Estimated by a model fitted to DFT

Compound	Method	Remark	Interfacial work of separation [J m-2]
Li(110)/Mg$_{2}$SiO$_{4}$(010) junction	estimated r²SCAN+rVV10	this method failed a lab check: work of separation	1.71